Predictions of a model fitted to DFT for known or invented materials (not first-principles results).

## Ti10C9N (space group P4/m, no. 83)
ML-DFT-r2SCAN results
plasma frequency: 3.93 eV

## Ta3WCoNi3B4 (space group Pm, no. 6)
ML-DFT-r2SCAN results
plasma frequency: 2.14 eV

## Er6P2C (space group P21/c, no. 14)
ML-DFT-r2SCAN results
plasma frequency: 1.61 eV

## Cu5Zn4Ga (space group P4/mmm)
ML-DFT-r2SCAN results
plasma frequency: 8.57 eV

## BaAg3Al2 (space group P6/mmm, no. 191)
ML-DFT-r2SCAN results
plasma frequency: 4.83 eV

## Co2F9S6 (space group P-43m, no. 215)
ML-DFT-r2SCAN results
plasma frequency: 0.99 eV

## Ti2InIrRh5Au7 (space group P21/m, no. 11)
ML-DFT-r2SCAN results
plasma frequency: 3.31 eV

## SbW3Mo4 (space group Pmmm, no. 47)
ML-DFT-r2SCAN results
plasma frequency: 5.06 eV